Estimated by a model fitted to DFT

With ML-estimated r²SCAN+rVV10, we obtain for In(101) on a Pd3Te2(021) substrate a work of separation of 1.84 J/m².

With ML-estimated r²SCAN+rVV10, we obtain for ScRh3(100) on a Ti2O(0001) substrate a work of separation of 6.41 J/m².